Estimates for ideal, clean interfaces

When orthorhombic BaAg2 (011) on hexagonal WC (11-20) is calculated with ML-predicted r2SCAN+rVV10, the work of separation is 1.8 J/m².

We ran ML-predicted r2SCAN+rVV10 on cubic Mo3Ga (110) on cubic ZnGa2O4 (110) (remark: this method failed a lab check: work of separation) and found that its work of separation is 2.5 J/m².

We ran ML-predicted r2SCAN+rVV10 on Ti(0001) on RhSi(110) (FeSi structure) (remark: this method has passed no lab check, and failed one on pairs that react) and found that its work of separation is 4.3 J/m².

We ran ML-predicted r2SCAN+rVV10 on hexagonal Be (10-10) on CsCl-type HoHg (110) and found that its work of separation is 2.6 J/m².

When antiperovskite Na3OCl (110) on rhombohedral RbNdSe2 (10-14) is calculated with ML-predicted r2SCAN+rVV10, the work of separation is 0.7 J/m².

We ran ML-predicted r2SCAN+rVV10 on Chevrel-phase Mo3Te4 (10-11) on hexagonal GaS (0001) (remark: this method failed a lab check: work of separation) and found that its work of separation is 0.2 J/m².

When orthorhombic Cu3Sn (001) on orthorhombic SrBi2Ta2O9 (100) is calculated with ML-predicted r2SCAN+rVV10 (remark: this method failed a lab check: work of separation), the work of separation is 0.8 J/m².

When monoclinic ZrTe3 (001) on cubic V3Sb (110) is calculated with ML-predicted r2SCAN+rVV10, the work of separation is 2.9 J/m².

We ran ML-predicted r2SCAN+rVV10 on P6322 Ni3N(0001) on Fm-3m Ag(100) and found that its work of separation is 2.9 J/m².

We ran ML-predicted r2SCAN+rVV10 on rhombohedral Ni3S2 (10-11) on rhombohedral Ba2NF (0001) (remark: this method failed a lab check: work of separation) and found that its work of separation is 0.8 J/m².

When hexagonal YCu5 (10-10) on hexagonal LiPd (10-10) is calculated with ML-predicted r2SCAN+rVV10, the work of separation is 3.1 J/m².

When the CuPd (110)–spinel-structured MgAl2O4 (001) interface is calculated with ML-predicted r2SCAN+rVV10 (remark: this method failed a lab check: a work of adhesion's change between two substrates), the work of separation is 0.9 J/m².

When cubic LaRh2 (111) on hexagonal GaN (0001)B is calculated with ML-predicted r2SCAN+rVV10 (remark: this method failed a lab check: work of separation), the work of separation is 3.6 J/m².

When P-3m1 Ag2F(01-11) on P63/mmc Ti(0001) is calculated with ML-predicted r2SCAN+rVV10, the work of separation is 4 J/m².

When tetragonal ZrSiSe (001) on SiO2 (001) [I-42d] is calculated with ML-predicted r2SCAN+rVV10 (remark: this method failed a lab check: work of separation), the work of separation is 0.9 J/m².

When fcc Ni (100) on TiSi2 (001) [Cmcm] is calculated with ML-predicted r2SCAN+rVV10, the work of separation is 4.5 J/m².

We ran ML-predicted r2SCAN+rVV10 on P-3m1 HfS2(0001) on F-43m BeSe(111)A and found that its work of separation is 0.4 J/m².

When tetragonal Hf3Si2 (100) on tetragonal ZrH2 (101) is calculated with ML-predicted r2SCAN+rVV10, the work of separation is 2.5 J/m².

When tetragonal MnGa (001) on B2 VTc (110) is calculated with ML-predicted r2SCAN+rVV10, the work of separation is 4.5 J/m².

We ran ML-predicted r2SCAN+rVV10 on hexagonal NbSe2 (0001) on tetragonal TiAl3 (001) and found that its work of separation is 2 J/m².

When CsCl-type SmRh (100) on hexagonal TaB2 (10-12) is calculated with ML-predicted r2SCAN+rVV10, the work of separation is 4.3 J/m².

We ran ML-predicted r2SCAN+rVV10 on hexagonal Be (10-10) on cubic TiC (100) and found that its work of separation is 2.6 J/m².

When Fddd TiSi2(010) on P63/mmc WSe2(0001) is calculated with ML-predicted r2SCAN+rVV10 (remark: this method failed a lab check: work of separation), the work of separation is 0.4 J/m².

When the TiN (001)–anti-CdI2-structured Nb2C (0001) interface is calculated with ML-predicted r2SCAN+rVV10 (remark: this method has passed no lab check, and failed one on pairs that react), the work of separation is 3 J/m².

We ran ML-predicted r2SCAN+rVV10 on cubic YMg (110) on tetragonal SnO2 (110) (remark: this method failed a lab check: work of separation) and found that its work of separation is 3.5 J/m².

We ran ML-predicted r2SCAN+rVV10 on Pbcn Rh2S3(100) on P63/mmc SrAgP(10-10) and found that its work of separation is 1.2 J/m².

We ran ML-predicted r2SCAN+rVV10 on R-3m CaCN2(11-20) on Pbcn CaNb2O6(100) and found that its work of separation is 1.2 J/m².

When C2/c Cu6Sn5(100) on Pm-3m Sr3SnO(110) is calculated with ML-predicted r2SCAN+rVV10, the work of separation is 1.4 J/m².

We ran ML-predicted r2SCAN+rVV10 on orthorhombic PtSi (101) on hexagonal CaAgP (10-10) (remark: this method failed a lab check: work of separation) and found that its work of separation is 2.1 J/m².

We ran ML-predicted r2SCAN+rVV10 on cubic ScS (100) on hexagonal Ti (0001) and found that its work of separation is 2.3 J/m².

We ran ML-predicted r2SCAN+rVV10 on cubic RuAl (111) on cubic ScPt3 (111) and found that its work of separation is 4 J/m².

We ran ML-predicted r2SCAN+rVV10 on δ-Ni2Si (100) on hexagonal LaZn5 (0001) and found that its work of separation is 3.3 J/m².